intermetallic Ti4RhZn3 [#123] / ML-DFT-r2SCAN / vm: 3.0 km/s
intermetallic MnAu6Zn [#12] / ML-DFT-r2SCAN / vm: 1.4 km/s
yttrium nickel zinc silicide (Y2Ni4ZnSi3) [#115] / ML-DFT-r2SCAN / vm: 3.5 km/s
intermetallic Pd2NbIn [#225] / ML-DFT-r2SCAN / vm: 1.9 km/s
RbVO(PO4) [#19] / ML-r2SCAN+U / vm: 2.6 km/s
intermetallic ScMnAu4 [#123] / ML-DFT-r2SCAN / vm: 1.9 km/s
chromium rhodium copper boride (Cr3Rh3Cu2B) [#160] / ML-DFT-r2SCAN / vm: 3.4 km/s
intermetallic BaCuIn4 [#63] / ML-DFT-r2SCAN / vm: 2.1 km/s
C13H16I2N4O [#2] / ML-r2SCAN+U / vm: 1.8 km/s
copper scandium telluride (CuScTe2) [#10] / ML-r2SCAN+rVV10 / vm: 2.4 km/s
Lu2MnAs3O12 [#166] / ML-DFT-r2SCAN / vm: 3.8 km/s
calcium magnesium oxide (Ca2MgO3) [#15] / ML-DFT-r2SCAN / vm: 5.4 km/s
barium copper silicide (Ba3Cu4Si2) [#189] / ML-DFT-r2SCAN / vm: 1.9 km/s
Sm3TlGaSi3O [#74] / ML-DFT-r2SCAN / vm: 2.7 km/s
La5GeS6 [#12] / ML-DFT-r2SCAN / vm: 2.8 km/s
NaLa2TaO6 [P21/c] / ML-DFT-r2SCAN / vm: 3.2 km/s